Values estimated by a neural network for known or invented materials (not calculations)

[ML-r2SCAN+rVV10 with HSE06 band edges] trigonal GeO2(10-11)/cubic BaSnO3(110) junction, coincidence cell 2: valence-band edge of GeO2 above that of BaSnO3 = -1.33 eV